LaPd2 in P6/mmm | ML-DFT (PBEsol) | bulk resistivity at room temperature: 22.0 μΩ cm
AlCrGe3SiY3 in P-42m, No. 111 | ML-r2SCAN meta-GGA | bulk resistivity at room temperature: 68 μΩ cm
GaNbPd2 in P4/mmm, No. 123 | ML-r2SCAN meta-GGA | bulk resistivity at room temperature: 17.3 μΩ cm
CoIrTi2 in Fm-3m, No. 225 | ML-r2SCAN meta-GGA | bulk resistivity at room temperature: 31.3 μΩ cm
MgIrSi2 in Cmcm | ML-r2SCAN meta-GGA | bulk resistivity at room temperature: 21.3 μΩ cm
Y5SiSe4 in P-1 | ML-r2SCAN meta-GGA | bulk resistivity at room temperature: 25.8 μΩ cm
Lu2Nd4PtRh3 in R-3, No. 148 | ML-DFT (PBEsol) | bulk resistivity at room temperature: 80 μΩ cm
NbCF in P4/mmm | ML-r2SCAN meta-GGA | bulk resistivity at room temperature: 32.4 μΩ cm
MoNb6Ru3 in P21/m, No. 11 | ML-r2SCAN meta-GGA | bulk resistivity at room temperature: 26.7 μΩ cm
Ba2Nb14P23Sr2 in R-3m, No. 166 | ML-DFT (PBEsol) | bulk resistivity at room temperature: 115 μΩ cm
Li2CuNi10P5 in Pmmm | ML-r2SCAN meta-GGA | bulk resistivity at room temperature: 36.9 μΩ cm
AlIr3 in Pm-3m, No. 221 | ML-r2SCAN meta-GGA | bulk resistivity at room temperature: 26.3 μΩ cm
AuRhSr2V in Pmm2, No. 25 | ML-r2SCAN meta-GGA | bulk resistivity at room temperature: 59 μΩ cm
Ge2Na5 in R-3m, No. 166 | ML-DFT (PBEsol) | bulk resistivity at room temperature: 48 μΩ cm
Sn3Sr2 in P4/mbm, No. 127 | ML-r2SCAN meta-GGA | bulk resistivity at room temperature: 65 μΩ cm
Ge4Y5 in Cmce, No. 64 | ML-r2SCAN meta-GGA | bulk resistivity at room temperature: 100 μΩ cm